Compound & Space group & System & Method & Remark & Result \\
\hline
Zr2Te3 & P-31c & (2-1-12) surface & ML-RPBE & - & energy of nitrogen adsorption with the revised Perdew–Burke–Ernzerhof (RPBE) functional -0.74 eV \\
SrMg2P2 & P-3m1, trigonal & interchange of one Mg atom and one Sr atom, charge: 0 & ML-r2SCAN & - & ΔE for site exchange of a nearby atom pair 2.36 eV \\
Sc5Sn3 on H-terminated diamond(001) & - & - & ML-r²SCAN with HSE06 band edges & this method failed a lab check & φBn 4.66 eV \\
MnFe2AuN & P4/mmm, tetragonal & - & ML-r2SCAN & - & orientation-averaged linear expansion coefficient α(300 K) 11.0 ppm/°C \\
(010)-oriented Lu2FeC4 surface & Ibam, orthorhombic & - & ML-PBEsol & - & workfunction 2.83 eV \\
TlRuH2Cl8 & P-1, triclinic & - & ML-r²SCAN+rVV10 & - & bulk modulus K 13.9 GPa \\
amorphous Si57Ti27Y16 oxynitride with 31% N & - & - & an ML model of a learned potential & - & density 3.47 g/cm³ \\
PbI2(0001) [4H polytype]/FeInS2(110) [I-42d] heterointerface & - & - & ML-r²SCAN+rVV10 with HSE06 band edges & - & valence band lineup (PbI2 measured from FeInS2) -1.04 eV \\
Ta9Al3V4 & Fmm2 & - & ML-r²SCAN, quasi-harmonic to first order & - & direction-averaged linear expansion coefficient αL(300 K) computed with the r2SCAN functional 7.0 ppm/°C \\
TiFe contact to InAlAs2(110) & - & - & ML-r2SCAN & - & interfacial energy 0.86 J/m² \\
KMgMoF6 & Imma & - & ML-r²SCAN+U & - & effective mass of electrons 0.95 mₑ \\
SrMoP2O8 & C2/c, monoclinic & - & ML-r²SCAN+U & - & predicted energy band gap 1.67 eV \\
Sr2RhIrSn4 & Amm2 & - & ML-r2SCAN & - & bulk modulus K 67 GPa \\
WC contact to GaN(10-10) & - & - & ML-r2SCAN & - & interfacial energy 3.34 J/m² \\
calcium monoaluminate-II & - & In replacing Al (In_{Al}) & ML-r²SCAN with HSE06 band edges & further charges may be stable & (0/-) acceptor level above the valence band 5.66 eV \\
MgZnSe2 & R3m, rhombohedral & Se-on-Zn antisite defect (Se_{Zn}) & ML-HSE06 & further charges may be stable & (+/0) donor level above the valence band 0.73 eV \\
La0.5Y0.5LuO3–La0.5Bi0.5In0.5Lu0.5O3 heterointerface on a (001) PrScO3 substrate & - & - & an ML model of a dielectric-dependent hybrid + spin-orbit coupling & this method failed a lab check & valence band lineup (La0.5Y0.5LuO3 measured from La0.5Bi0.5In0.5Lu0.5O3) -0.33 eV \\
SrZn2P2 & I4/mmm & P vacancy & ML-DD-RSH-CAM & further charges may be stable & (+/0) donor level above the valence band 0.95 eV \\
amorphous Zn67Sn15Si13Ga5 oxide & - & - & ML-r²SCAN+rVV10 & a learned potential made the glass & Young's modulus 98 GPa \\
amorphous SiO2/HfO2 with a mixed-oxide dipole layer (75% Ta, 25% Sr) & - & - & ML-r2SCAN & a learned potential made the glass; this method failed a lab check; the HfO2 is largely crystalline & change in threshold voltage -0.440 V \\
ZnO–In0.125Al0.5Ga0.375N heterointerface on a (0001) GaN substrate & - & - & ML-HSE06 + spin-orbit coupling & this method failed a lab check & valence band lineup (ZnO measured from In0.125Al0.5Ga0.375N) 0.27 eV \\
Y2IrO6 & P212121, orthorhombic & neutral vacancy on the O sublattice (V_{O}), under oxygen-rich conditions & ML-r2SCAN & - & formation energy 2.55 eV \\
(11-20)-oriented FeAu6 surface & R-3, rhombohedral & - & ML-r2SCAN & - & workfunction 4.94 eV \\
CaLaNaSe3 & P21/m, monoclinic & - & ML-r²SCAN and r²SCAN+rVV10 & - & optical dielectric constant 5.44 \\
(012)-oriented Sc2MnCoB2C2 surface & Pmmm, orthorhombic & - & ML-r2SCAN & - & workfunction 3.73 eV \\
GaAlF6 & R-3, rhombohedral & - & ML-r2SCAN & - & effective mass of electrons 0.58 mₑ \\
bcc nickel & - & dilute Cu impurity & ML-r2SCAN & - & heat of solution with respect to the pure elemental solute 0.21 eV \\
melt-quenched amorphous Si0.1As0.49Se0.41 & - & - & ML-r²SCAN+D3 & a learned potential made the glass & ΔEf -0.07 eV/atom \\
Ca2Ga3Al & P63/mmc & - & ML-r2SCAN & - & rigidity modulus 44.5 GPa \\
Sr2ZnN2(001)/trigonal SiO2(10-10) & - & - & ML-r²SCAN+rVV10 & this method failed a lab check & ideal work of separation 2.66 J/m² \\
SrAg5Sn7 & Imm2, orthorhombic & - & ML-r2SCAN & - & E_f -0.04 eV/atom \\
Mg-terminated KMgF3(001) with an Au(111) overlayer & - & - & ML-r²SCAN+rVV10 with HSE06 band edges & - & φBn 5.48 eV \\